Approximate values from a learned model for possibly hypothetical materials (not simulated directly).

1. ordered K₀.₅Li₀.₅ScF₄ (P2/m, No. 10): ML-r2SCAN+rVV10 atomisation energy per atom 5.38 eV/atom
2. Sr3Y2MoO9 (P-3m1): ML-r2SCAN meta-GGA atomisation energy per atom 6.14 eV/atom
3. InTiHf₂N (P4/mmm, No. 123): ML-r2SCAN meta-GGA atomisation energy per atom 5.82 eV/atom
4. MoInO₃ (C2/m, No. 12): ML-r2SCAN meta-GGA atomisation energy per atom 5.09 eV/atom
5. Bi₄InSc₃H₈O₈ (P1, No. 1): ML-r2SCAN meta-GGA atomisation energy per atom 4.14 eV/atom
6. BaSiP₂WO₁₁ (Cc, No. 9): ML-r2SCAN meta-GGA atomisation energy per atom 5.99 eV/atom
7. FeCdK₂B₆O₁₂ (P1, No. 1): ML-r2SCAN meta-GGA atomisation energy per atom 5.95 eV/atom
8. Ba2ScCu (P4/nmm): ML-r2SCAN+rVV10 atomisation energy per atom 3.20 eV/atom
9. TaV5Mo4 (P4/mmm): ML-r2SCAN meta-GGA atomisation energy per atom 5.47 eV/atom
10. La₈SiSb₅ (I-4, No. 82): ML-r2SCAN+rVV10 atomisation energy per atom 5.03 eV/atom
11. SnTa₃FrSb₂ (C2/m, No. 12): ML-r2SCAN+rVV10 atomisation energy per atom 5.27 eV/atom
12. Ca2Rh5ZnGe2 (P4/mbm): ML-r2SCAN meta-GGA atomisation energy per atom 4.68 eV/atom